Approximate values from a learned model for possibly hypothetical materials:

ML-r²SCAN+rVV10 predicts that the TiSe2–ML HfSe2 interface has a work per unit area to rigidly separate the interface of 0.25 J/m².

ML-r²SCAN+rVV10 gives the Td-MoTe2–ML WSi2N4 interface a work per unit area to rigidly separate the interface of 0.27 J/m².